In place of calculations or measurements, all entries below give a machine-learned model's estimate of what the named method would yield. Some random noise has been added.

In ML-predicted HSE06, the neutral complex binding energy associated with a single Zr interstitial and substitutional Nb on the In site side by side in In0.5Ga0.5As, with In and Ga in alternate (001) planes (the real alloy is mostly random) is 1.0 eV.
Applied to the Ru(0001)/α-cristobalite-type SiO2(101) boundary decorated with C at 11.0 atoms per nm² (remark: this method failed a lab check: a work of adhesion's change between two substrates), ML-predicted r2SCAN+rVV10 gives the film-substrate work of separation (including relaxation, with the impurity remaining on the surface where it is more stable) as about 0.5 J/m².
For Si (Fd-3m) with the Mg_Si substitutional defect sitting right next to one Be atom in place of a host Si atom (remark: all defects neutral), ML-predicted HSE06 gives the pairwise binding energy as about 1.2 eV.
The ML-predicted HSE06 prediction for the cluster binding energy (isolated neutral vacancy and dopants minus the neutral cluster) of a vacancy whose nearest neighbours include two Te and one Ga in germanium is 5.19 eV.
With the ML-predicted r2SCAN functional, the work of separation for Rh(001) on monazite-type LaPO4(010) with H at an areal density of 7.0 nm^-2 trapped beneath the film (remark: not checked against measurements) works out to about 0.20 J/m2.
